{"formula": "Al1 N1 O1 Zn1(010) slab", "sg": "Pca2_1, no. 29", "xc": "ML-r2SCAN+rVV10", "E_vac − E_VBM [eV]": 5.74}